Estimates for ideal, clean interfaces

fcc Ac(111) on hexagonal Sc5Si3(0001) | ML-r2SCAN+rVV10 | W_sep 2 J m⁻²
orthorhombic SrCaGe(001) on rhombohedral GaF3(0001) | ML-r2SCAN+rVV10 | W_sep 2.8 J m⁻²
Sb(0001) on HfGeO4(112) (scheelite structure) | ML-r2SCAN+rVV10 (remark: this method failed a lab check: a work of adhesion's change between two substrates) | W_sep 0.4 J m⁻²
P3121 GeO2(10-11) on Fm-3m CdO(100) | ML-r2SCAN+rVV10 | W_sep 2 J m⁻²
KCl(001)/TiN(001) interface | ML-r2SCAN+rVV10 (remark: this method failed a lab check: a work of adhesion's change between two substrates) | W_sep 0.3 J m⁻²
bcc Nb(100) on cubic LuS(100) | ML-r2SCAN+rVV10 | W_sep 2.2 J m⁻²
B2 TiRe(110) on cubic Co2MnGa(100) | ML-r2SCAN+rVV10 | W_sep 5.3 J m⁻²
cubic TbHg(111) on olivine-type BeAl2O4(100) | ML-r2SCAN+rVV10 (remark: this method failed a lab check: work of separation) | W_sep 2.6 J m⁻²
cubic SrHg(100) on cubic ScSe(100) | ML-r2SCAN+rVV10 | W_sep 1.1 J m⁻²
trirutile Bi2MgO6(110) on cubic RuSi(110) | ML-r2SCAN+rVV10 | W_sep 5 J m⁻²
SrSnO3(001)/Al3Sc(111) interface | ML-r2SCAN+rVV10 (remark: this method failed a lab check: a work of adhesion's change between two substrates) | W_sep 3.1 J m⁻²
cubic NaBr(100) on orthorhombic PbCl2(100) | ML-r2SCAN+rVV10 | W_sep 0.2 J m⁻²